ML-r2SCAN predicts that a-CoZrGaP (atomic ratio Co:Zr:Ga:P = 50:16:15:19) (remark: a learned potential made the glass) has a mean bond distance of 2.624 Å.
ML-r²SCAN+rVV10 predicts that Cu6V2SeS7 (space group R3m, rhombohedral) has an electron density-of-states effective mass of 5.5 m₀.
ML-r2SCAN predicts that TiGe (space group Fm-3m, cubic) has an imaginary dielectric function ε2 (interband only) at 0.75 eV of 41.2.
ML-r2SCAN predicts that CdC2 (space group P21/c) has an effective mass of holes in the c direction of 0.37 m₀.
ML-r²SCAN+U gives Cs2CeIn2O6 (space group R-3m, rhombohedral) an energy of the next same-spin conduction band above the lowest conduction band of 0.01 eV.
ML-r2SCAN gives PdAuGa3 (space group Immm, orthorhombic) a T_vis of a 10 nm film of 18.2 %.
ML-r2SCAN gives Au3SZn2 (space group P2_1/m, monoclinic) a reflectivity at 450 nm of 47.4 %.
ML-r2SCAN predicts that Al4BS3 (space group Cmmm) has a Debye sound velocity vD of 5.08 km s⁻¹.